Surrogate-model predictions

| crystal | space group | case | theory | result |
|---|---|---|---|---|
| diamond | - | +2 state of the interstitial Mn atom | estimated r2SCAN | diffusion barrier 1.93 eV |
| wurtzite GaN | - | Cr on interstitial sites in charge state +4 | ML-HSE06 | kinetic barrier to long-range diffusion 1.84 eV |
| Cu2O | - | 0 state of interstitial Sn atoms, cuprite | ML-r2SCAN | kinetic barrier to long-range diffusion 0.54 eV |
| SiGe, ordered as zinc blende (the real alloy is random) | - | interstitial Be atoms in the 0 charge state | estimated r2SCAN | migration barrier 0.71 eV |
| ZnO | P63mc | N migration by the interstitial mechanism, wurtzite, charge -3 | estimated r2SCAN | kinetic barrier to long-range diffusion 1.71 eV |
| zinc-blende GaP | - | Br_int, q = +3 | ML-predicted HSE06 | kinetic barrier to long-range diffusion 1.77 eV |
| orthorhombic Si2N2O | - | diffusing Mn interstitials in the +3 charge state | ML-HSE06 | long-range migration barrier 0.55 eV |
| ZrSiO4 | - | diffusing Sb interstitials in charge state +3, zircon-type | surrogate r2SCAN | migration barrier 0.99 eV |